Properties predicted by machine learning for possibly hypothetical materials (not first-principles results).

V3NbIn2 (Cmmm, orthorhombic)
functional: ML-r2SCAN
R(450 nm): 54.0 %

CrNi2Ir (Imma)
functional: ML-r2SCAN
R(450 nm): 66.4 %

MnRuRh2 (I4/mmm)
functional: ML-r2SCAN
R(450 nm): 71.3 %

Mg4MnTe3 (I4/mmm, tetragonal)
functional: ML-r2SCAN+rVV10
R(450 nm): 38.2 %

TeSc2Pd4Ga4 (P4/mmm, tetragonal)
functional: ML-r2SCAN
R(450 nm): 48.3 %

ThCo4Al8 (I4/mmm, tetragonal)
functional: ML-r2SCAN
R(450 nm): 48.4 %

Y4Sc3Sn3Pt2 (P42/mnm, tetragonal)
functional: ML-r2SCAN
R(450 nm): 44.2 %

Ni2HfSe6 (C2/m, monoclinic)
functional: ML-r2SCAN+rVV10
R(450 nm): 41.2 %

Sc2AgIn2 (I4/mmm, tetragonal)
functional: ML-r2SCAN
R(450 nm): 47.2 %

LaMnMg3 (I-4m2, tetragonal)
functional: ML-r2SCAN
R(450 nm): 58.4 %

Ag2Pd5Pt (Pbam, orthorhombic)
functional: ML-r2SCAN
R(450 nm): 60.9 %

Sc4Os2PtIn (R-3m, rhombohedral)
functional: ML-r2SCAN
R(450 nm): 41.1 %